Approximate values from a learned model for real and hypothetical materials

compound, space group, case, method, remark, result
bilayer V2Te2O7F2, -, -, ML-r2SCAN+rVV10, this method failed a lab check, work of separation 0.795 J/m2
Cr (110) bonded to CaF2 (111), -, -, ML-r2SCAN+rVV10 with HSE06 band edges, -, φBn 3.03 eV
ordered K0.5Na1.5Al2Te3, No. 12, point defect Sr(Al), ML-HSE06, further charges may be stable, donor level (0/+1) above Ev 0.40 eV
ScPd2Ga contact to β-Ga2O3 (100), -, -, ML-r2SCAN with HSE06 band edges, this method failed a lab check, φBn 0.10 eV
Y3DyI3, No. 11, -, ML-r2SCAN+rVV10, -, plasma frequency 1.39 eV
IrRh6Zn5, No. 164, -, ML-r²SCAN, -, room-temperature resistivity 11.5 μΩ-cm
Rb2CuVO4, No. 11, temperature: 300, ML-r²SCAN, -, "average lattice thermal conductivity κL at 300 K without isotope scattering (Boltzmann transport equation, r2SCAN) 0.89 W/(m K)"
Cd(AsF6)2, No. 2, -, ML-r2SCAN+rVV10, -, hole effective mass mh* 21.3 m0
1L antimonene supported on Ga (010), -, -, ML-r2SCAN+rVV10, -, ideal work of separation (unrelaxed) 0.97 J/m2
MnRh5, No. 65, -, ML-r²SCAN, -, shear elastic modulus 133 GPa
Ag(001) on YB6(111) (calcium hexaboride structure), -, -, ML-r2SCAN+rVV10, this method failed a lab check, work of separation 1.45 J/m2
amorphous Se65La35 oxynitride with 12% N, -, -, an ML model of a learned potential, -, ρ 4.61 g/cm3